Surrogate-model predictions

Task: estimate the estimated r²SCAN+rVV10 result for orthorhombic YAlO3(001) on top of perovskite GdGaO3(001).
Answer: work of separation 3.9 J/m²

Task: estimate the estimated r²SCAN+rVV10 result for hexagonal WN(0001) on top of hexagonal Si3N4(0001) (remark: this method failed a lab check: work of separation).
Answer: work of separation 4.1 J/m²

Task: estimate the estimated r²SCAN+rVV10 result for Pm-3m MgPd(100) on P4/nmm BaHI(001) (remark: this method failed a lab check: work of separation).
Answer: work of separation 0.8 J/m²

Q: What does estimated r²SCAN+rVV10 give for cubic Ca3BiN(100) on top of cubic MgAl2O4(110)?
A: The work of separation is 1.5 J/m².